Calculated results with some random noise added

## monoclinic zirconium dioxide, titanium dopant on a zirconium site neighboring a hafnium dopant on a zirconium site
approximate HSE06 hybrid DFT results
complex binding energy (Hf_{Zr} (q = 0) + Ti_{Zr} (q = 0) ⇌ (Hf_{Zr}–Ti_{Zr}) (q = 0), energy cost of separating the pair): 0.26 eV

## 4H-silicon carbide, phosphorus dopant on a carbon site neighboring a fluorine dopant on a carbon site
approximate HSE06 hybrid DFT results
remark: F_C–P_C(+4) may not be converged
complex binding energy (F_{C} (q = +3) + P_{C} (q = +1) ⇌ (F_{C}–P_{C}) (q = +4), energy cost of separating the pair): -1.08 eV

## wurtzite GaN [P63mc], C on N's site next to P on N's site
approximate HSE06 hybrid DFT results
remark: the host may rearrange around C_N(+3)
complex binding energy (Fermi energy at the valence band edge, energy cost of separating the pair): 1.41 eV

## wurtzite aluminum nitride [P63mc, hexagonal], germanium dopant on an aluminum site neighboring a calcium dopant on an aluminum site
approximate HSE06 hybrid DFT results
complex binding energy (neutral pair from neutral constituents, energy cost of separating the pair): 4.78 eV

## α-quartz silicon dioxide [P3221, trigonal], nitrogen dopant on an oxygen site neighboring an aluminum dopant on a silicon site
approximate HSE06 hybrid DFT results
remark: the host may rearrange around Al_Si–N_O(+2)
complex binding energy (Al_{Si} (q = +1) + N_{O} (q = +1) ⇌ (Al_{Si}–N_{O}) (q = +2), energy cost of separating the pair): 2.58 eV

## HfO2 (hafnia) [Pca21, orthorhombic], nitrogen dopant on an oxygen site neighboring a nitrogen dopant on an oxygen site
approximate HSE06 hybrid DFT results
complex binding energy (N_{O} (q = -1) + N_{O} (q = -1) ⇌ (N_{O}–N_{O}) (q = -2), energy cost of separating the pair): 0.17 eV